C$_{15}$H$_{15}$BrN$_4$ in P2$_1$/m, for T = 300 K; ML-r²SCAN+rVV10; k$_L$ (no isotope scattering) 1.26 W/(m K)
Li3Sc(BO3)2 in P21/c, at 300 K; ML-r2SCAN; k$_L$ (no isotope scattering) 5.1 W/(m K)
Y$_3$Sc$_3$Sn$_2$Te$_{11}$S$_8$ in Pnma, for T = 300 K; ML-r2SCAN; k$_L$ (no isotope scattering) 0.75 W/(m K)
rubidium sodium titanium fluoride RbNaTiF$_6$ in P$\bar{3}$, for T = 300 K; ML-r2SCAN; k$_L$ (no isotope scattering) 0.94 W/(m K)
germanium disulphide (GeS$_2$) in I$\bar{4}$2d, for T = 300 K; ML-r²SCAN+rVV10; k$_L$ (no isotope scattering) 7.5 W/(m K)
potassium magnesium phosphide K$_4$MgP$_{14}$ in P1; ML-r²SCAN+rVV10; average LTC at 300 K excluding isotope scattering, from r2SCAN Boltzmann transport calculations 0.35 W/(m K)
beryllium aluminum oxide Be$_3$Al$_2$O$_7$ in R32, temperature: 300; ML-r2SCAN; average LTC at 300 K excluding isotope scattering, from r2SCAN Boltzmann transport calculations 27.8 W/(m K)
Zn2RhTaO6 in P63/mmc, at 300 K; ML-r2SCAN; k$_L$ (no isotope scattering) 9.9 W/(m K)
C$_3$H$_8$N$_{10}$O in P$\bar{1}$, for T = 300 K; ML-r²SCAN+rVV10; k$_L$ (no isotope scattering) 2.48 W/(m K)
trigonal RbMoS2O8 in P-3, at a temperature of 300 K; ML-r²SCAN+U; k$_L$ (no isotope scattering) 1.38 W/(m K)
Li7TaO3 in Cm, at 300 K; ML-r2SCAN; k$_L$ (no isotope scattering) 4.0 W/(m K)
Zn2BeIn4Te9 in C2, at 300 K; ML-r²SCAN+rVV10; k$_L$ (no isotope scattering) 3.5 W/(m K)
Pr3O4F in Cmcm; ML-r2SCAN; average LTC at 300 K excluding isotope scattering, from r2SCAN Boltzmann transport calculations 5.2 W/(m K)
Hf$_2$ON$_2$ in Imm2, for T = 300 K; ML-r2SCAN; k$_L$ (no isotope scattering) 22.1 W/(m K)
Ga$_4$SnSb$_2$Te in I$\bar{4}$2m; ML-r²SCAN+rVV10; average LTC at 300 K excluding isotope scattering, from r2SCAN Boltzmann transport calculations 14.5 W/(m K)
K2SnHgSe2S2 in Cc, at 300 K; ML-r²SCAN+rVV10; k$_L$ (no isotope scattering) 0.42 W/(m K)
CsSrP in Pnma, at 300 K; ML-r²SCAN+rVV10; k$_L$ (no isotope scattering) 1.04 W/(m K)
calcium zinc bismuth phosphide Ca$_2$ZnBiP in P2$_1$/m, for T = 300 K; ML-r²SCAN+rVV10; k$_L$ (no isotope scattering) 1.71 W/(m K)
ZnPtO3 in Cm, at 300 K; ML-r2SCAN; k$_L$ (no isotope scattering) 18.3 W/(m K)
ZnTeO$_4$ in P2/c; ML-r2SCAN; average LTC at 300 K excluding isotope scattering, from r2SCAN Boltzmann transport calculations 6.1 W/(m K)
AgAl5Se4S4 in C2, temperature: 300; ML-r2SCAN; average LTC at 300 K excluding isotope scattering, from r2SCAN Boltzmann transport calculations 2.73 W/(m K)
ZrSc$_3$Cu$_2$SbO$_{11}$ in P2, for T = 300 K; ML-r2SCAN; k$_L$ (no isotope scattering) 4.7 W/(m K)
manganese(II) selenate (MnSeO$_4$) in Cmcm, for T = 300 K; ML-r²SCAN+U; k$_L$ (no isotope scattering) 4.0 W/(m K)
calcium tin lead sulfide Ca$_2$SnPbS$_4$ in Ibam; ML-r²SCAN+rVV10; average LTC at 300 K excluding isotope scattering, from r2SCAN Boltzmann transport calculations 1.84 W/(m K)